Values estimated by a neural network (not calculations)

Ti(0001) on ZrO2(210) (polar orthorhombic hafnia structure) was studied in ML-r2SCAN+rVV10 with HSE06 band edges, where its electron barrier equals 1.04 eV.

BaBON(120) surface (P2_1/c) was studied in ML-DFT-r2SCAN, where its ionization potential equals 3.33 eV.